Estimates for ideal, clean interfaces

Within surrogate r2SCAN+rVV10, P42/mnm MoO2(001) on I4/mcm Ni2B(110) is found to have a work of separation of 2.44 J/m². body-centered cubic W(110) on CsCl-type TiRe(110) was studied in surrogate r2SCAN+rVV10, where its work of separation equals 7.25 J/m². the Ta(110)/scheelite-structured CaMoO4(112) interface was studied in surrogate r2SCAN+rVV10 (remark: this method failed a lab check: a work of adhesion's change between two substrates), where its work of separation equals 2.14 J/m². monoclinic Cu2SiSe3(010) on yellow TlI(001) was studied in surrogate r2SCAN+rVV10, where its work of separation equals 0.38 J/m². P6/mmm TaB2(0001) on P-6m2 WC(11-20) was studied in surrogate r2SCAN+rVV10, where its work of separation equals 5.23 J/m². Fd-3m LuIr2(111) on Pm-3m VRh3(100) was studied in surrogate r2SCAN+rVV10, where its work of separation equals 5.04 J/m². rhombohedral PdCoO2(0001) on cubic GeTe(110) was studied in surrogate r2SCAN+rVV10 (remark: this method failed a lab check: work of separation), where its work of separation equals 2.97 J/m². β-Mn-type Mo3Al2C(110) on cubic K2SnCl6(110) was studied in surrogate r2SCAN+rVV10 (remark: this method failed a lab check: work of separation), where its work of separation equals 1.32 J/m². F-43m AgI(110) on I-42d ZnSnP2(110) was studied in surrogate r2SCAN+rVV10, where its work of separation equals 0.56 J/m². Within surrogate r2SCAN+rVV10, tetragonal Nb21S8(110) on rhombohedral CaPdF6(01-12) (remark: this method failed a lab check: work of separation) is found to have a work of separation of 5.77 J/m². cubic Mg2Si(111) on orthorhombic YCuS2(001) was studied in surrogate r2SCAN+rVV10, where its work of separation equals 0.71 J/m². body-centered cubic V(110) on trigonal BaMg2As2(0001) was studied in surrogate r2SCAN+rVV10 (remark: this method failed a lab check: work of separation), where its work of separation equals 1.75 J/m². cubic TaN(100) on orthorhombic VB(111) was studied in surrogate r2SCAN+rVV10, where its work of separation equals 3.2 J/m². P42/mnm GeO2(110) on I-42d CuInS2(101) was studied in surrogate r2SCAN+rVV10, where its work of separation equals 1.08 J/m². Within surrogate r2SCAN+rVV10, Im-3m W(111) on P63/mmc Ta4AlC3(0001) is found to have a work of separation of 4.68 J/m². Within surrogate r2SCAN+rVV10, cubic MgAu(110) on trigonal Tm2O2S(0001) (remark: this method failed a lab check: work of separation) is found to have a work of separation of 1.34 J/m². Within surrogate r2SCAN+rVV10, cubic TmAu(100) on cubic GeTe(100) (remark: this method failed a lab check: work of separation) is found to have a work of separation of 2.22 J/m². Within surrogate r2SCAN+rVV10, the Cu(111)/rutile-structured SnO2(110) interface (remark: this method failed a lab check: a work of adhesion's change between two substrates) is found to have a work of separation of 1.73 J/m². Within surrogate r2SCAN+rVV10, Pnma Cr3C2(001) on Ama2 Sr2SnS4(100) (remark: this method failed a lab check: work of separation) is found to have a work of separation of 1.88 J/m². orthorhombic SrZnO2(001) on tetragonal Bi2O2Se(101) was studied in surrogate r2SCAN+rVV10, where its work of separation equals 0.68 J/m². Within surrogate r2SCAN+rVV10, cubic NaCl(100) on B3 BeTe(110) is found to have a work of separation of 0.2 J/m². Within surrogate r2SCAN+rVV10, P-62m Pt2Ge(10-10) on R-3c Ni3C(11-23) is found to have a work of separation of 3.62 J/m². tetragonal CuAu(101) on tetragonal GeO2(100) was studied in surrogate r2SCAN+rVV10 (remark: this method failed a lab check: work of separation), where its work of separation equals 1 J/m². cubic ZnGa2O4(100) on 2H delafossite AgAlO2(10-10) was studied in surrogate r2SCAN+rVV10, where its work of separation equals 0.96 J/m². Within surrogate r2SCAN+rVV10, CaCu5-type YCo5(0001) on hexagonal Na3As(10-10) (remark: this method failed a lab check: work of separation) is found to have a work of separation of 1.86 J/m². Within surrogate r2SCAN+rVV10, half-Heusler ThNiSn(110) on pyrochlore-type La2Zr2O7(110) is found to have a work of separation of 1.01 J/m². Within surrogate r2SCAN+rVV10, cubic FeNi3(110) on orthorhombic CoGe2(110) is found to have a work of separation of 3.91 J/m². Pm-3m FeNi3(110) on Pm-3n V3Ge(110) was studied in surrogate r2SCAN+rVV10, where its work of separation equals 5.33 J/m². P4/nmm ZrS(001) on Fd-3m MgCu2(100) was studied in surrogate r2SCAN+rVV10, where its work of separation equals 1.26 J/m². tetragonal CrO2(101) on rhombohedral NiCl2(0001) was studied in surrogate r2SCAN+rVV10 (remark: this method failed a lab check: work of separation), where its work of separation equals 0.32 J/m². tetragonal ZnF2(100) on orthorhombic Na2PtO2(010) was studied in surrogate r2SCAN+rVV10, where its work of separation equals 1.1 J/m². tetragonal CuAu(001) on cubic Fe3O4(110) was studied in surrogate r2SCAN+rVV10, where its work of separation equals 1.81 J/m².